{"formula": "Re2HfHo2SeS8", "sg": "Pnma, #62", "xc": "ML-r2SCAN", "G [GPa]": 47.3}
{"formula": "InYBa2Se2S3", "sg": "P-1, #2", "xc": "ML-G0W0 with spin-orbit coupling", "predicted VBM–CBM gap [eV]": 3.31}